| Crystal | Theory | Remark | Predicted E_g including tail states [eV] |
|---|---|---|---|
| amorphous Ta58Si27Sr15 oxide | ML-HSE06 | a learned potential made the glass | 4.87 |